Estimates, from a fitted model

# ML-estimated band gap E_g [eV]; ML-estimated formation enthalpy per atom [eV/atom]; ML-estimated Debye θ [K]
CuTaTe3, 0.24, -0.36, 170
Ba2TaZnO2F7, 5.35, -3.5, 300
La2Mg0.04Co1.96Se2O3, 1.42, -2.2, 280
BeNa2SnS4, 2.87, -1.0, 260
LiBO1.9S0.1, 6.39, -2.6, 620
LiErSe2, 2.83, -1.9, 250
K4Nb3Se14, 1.60, -0.9, 160
EuGa4Ag2Ge3S6, 1.64, -0.74, 250